Estimated by a model fitted to DFT

β-Co(110)/niobium diarsenide (001) junction | ML-predicted r2SCAN+rVV10 | work of separation W$_{sep}$ 3.4 J/m²
thulium(10$\bar{1}$1)/zirconium(0001) junction | ML-predicted r2SCAN+rVV10 | work of separation W$_{sep}$ 2.8 J/m²